Estimates from a network trained on simulations (not first-principles results)

Calculations on IrGa on Si (110) with ML-r2SCAN with HSE06 band edges (remark: this method failed a lab check) yield an electron injection barrier of 0.64 eV. Calculations on CaBi2 on O-terminated diamond (111) with ML-r2SCAN with HSE06 band edges (remark: this method failed a lab check) yield an electron injection barrier of 4.30 eV. Calculations on Zr2Pd on SiGe(001) with ML-r2SCAN with HSE06 band edges (remark: this method failed a lab check) yield an electron injection barrier of 0.46 eV. Calculations on Y5Ge3 on In2AsP(110) with ML-r2SCAN with HSE06 band edges (remark: this method failed a lab check) yield an electron injection barrier of -0.19 eV. Calculations on Pd2B on ZnTe(001) with ML-r2SCAN with HSE06 band edges (remark: this method failed a lab check) yield an electron injection barrier of 1.22 eV. With ML-r2SCAN with HSE06 band edges, we obtain for VPt2 on Ga2AsP(001) (remark: this method failed a lab check) an electron injection barrier of 1.07 eV. With ML-r2SCAN with HSE06 band edges, we obtain for Ta3Sn on c-BN (001) (remark: this method failed a lab check) an electron injection barrier of 3.33 eV. With ML-r2SCAN with HSE06 band edges, we obtain for TaB2 on Cd2SeTe(110) (remark: this method failed a lab check) an electron injection barrier of -0.30 eV. Calculations on AuZn on AlN (0001) with ML-r2SCAN with HSE06 band edges (remark: this method failed a lab check) yield an electron injection barrier of 2.38 eV. With ML-r2SCAN with HSE06 band edges, we obtain for VB2 on Ge (110) (remark: this method failed a lab check) an electron injection barrier of 0.51 eV. Calculations on Hf3Rh5 on Si(110), with segregated Sc with ML-r2SCAN with HSE06 band edges (remark: this method failed a lab check) yield an electron injection barrier of 0.52 eV. With ML-r2SCAN with HSE06 band edges, we obtain for VSn2 on 6H-SiC (000-1) (remark: this method failed a lab check) an electron injection barrier of 1.58 eV. With ML-r2SCAN with HSE06 band edges, we obtain for RhIn on Si (111) (remark: this method failed a lab check) an electron injection barrier of 0.65 eV. Calculations on TiPt8 on AlN (000-1) with ML-r2SCAN with HSE06 band edges (remark: this method failed a lab check) yield an electron injection barrier of 2.63 eV. With ML-r2SCAN with HSE06 band edges, we obtain for ScPd on O-terminated diamond (111) (remark: this method failed a lab check) an electron injection barrier of 4.02 eV. Calculations on V5Si3 on ZnO (0001) with ML-r2SCAN with HSE06 band edges (remark: this method failed a lab check) yield an electron injection barrier of -0.67 eV. With ML-r2SCAN with HSE06 band edges, we obtain for RhO2 on α-Ga2O3 (11-20) (remark: this method failed a lab check) an electron injection barrier of 2.18 eV. With ML-r2SCAN with HSE06 band edges, we obtain for LaPt2 on AlGaN2(000-1) (remark: this method failed a lab check) an electron injection barrier of 2.76 eV. Calculations on NiAs on diamond (111) with ML-r2SCAN with HSE06 band edges (remark: this method failed a lab check) yield an electron injection barrier of 4.16 eV. Calculations on TaNi2Ga on N-terminated diamond (001) with ML-r2SCAN with HSE06 band edges (remark: this method failed a lab check) yield an electron injection barrier of 3.45 eV. With ML-r2SCAN with HSE06 band edges, we obtain for PdAs2 on ZnO (0001) (remark: this method failed a lab check) an electron injection barrier of -0.17 eV. With ML-r2SCAN with HSE06 band edges, we obtain for Pt2Sn3 on AlN (0001) (remark: this method failed a lab check) an electron injection barrier of 2.71 eV. Calculations on PdH on SiGe (001) with ML-r2SCAN with HSE06 band edges (remark: this method failed a lab check) yield an electron injection barrier of 0.74 eV. Calculations on WGe2 on ZnO (10-10) with ML-r2SCAN with HSE06 band edges (remark: this method failed a lab check) yield an electron injection barrier of -0.05 eV. Calculations on ZrN on In2AsP (001) with ML-r2SCAN with HSE06 band edges (remark: this method failed a lab check) yield an electron injection barrier of -0.04 eV. With ML-r2SCAN with HSE06 band edges, we obtain for TiPt3 on AlN (0001) (remark: this method failed a lab check) an electron injection barrier of 3.29 eV. Calculations on Ti3Au on 6H-SiC (000-1) with ML-r2SCAN with HSE06 band edges (remark: this method failed a lab check) yield an electron injection barrier of 0.80 eV. Calculations on PdGa5 on 3C-SiC (001) with ML-r2SCAN with HSE06 band edges (remark: this method failed a lab check) yield an electron injection barrier of 0.54 eV. Calculations on RhBi on Si (110) with ML-r2SCAN with HSE06 band edges (remark: this method failed a lab check) yield an electron injection barrier of 0.61 eV. Calculations on Hf2Ga on O-terminated diamond (111) with ML-r2SCAN with HSE06 band edges (remark: this method failed a lab check) yield an electron injection barrier of 3.24 eV. With ML-r2SCAN with HSE06 band edges, we obtain for Fe3Si on Si (001), with Ge segregated at the interface (remark: this method failed a lab check) an electron injection barrier of 0.49 eV. Calculations on MoIr on CdSe (000-1) with ML-r2SCAN with HSE06 band edges (remark: this method failed a lab check) yield an electron injection barrier of 0.26 eV.